crystal & space group & theory & estimated excess of the optical onset over the energy gap [eV] \\
\hline
C$_4$H$_4$CdN$_{10}$ & #60 & ML-r²SCAN+rVV10 shifted to the HSE06 gap & 0.120 \\
Hf1 K2 O6 Te1 & #225 & ML-r²SCAN shifted to the HSE06 gap & 1.025 \\
Co1 K1 Ni2 O6 & #12 & ML-r²SCAN+U shifted to the HSE06 gap & 0.126 \\
Ba1 Fr2 H4 & #122 & ML-r²SCAN shifted to the HSE06 gap & 0.110 \\
Ge2 Hf1 O8 Zr1 & #119 & ML-r²SCAN shifted to the HSE06 gap & 0.240 \\
C28 F36 S2 & #2 & ML-r²SCAN+rVV10 shifted to the HSE06 gap & 0.110 \\
Ag4FeSbO6 & I41/amd & ML-r²SCAN+U shifted to the HSE06 gap & 0.868 \\
Au2 O5 Pt1 Zr1 & #62 & ML-r²SCAN+rVV10 shifted to the HSE06 gap & 0.253 \\